compound	functional	electron barrier [eV]
In(101) on BaF2(111) (fluorite structure)	ML-r2SCAN+rVV10 with HSE06 band edges	3.01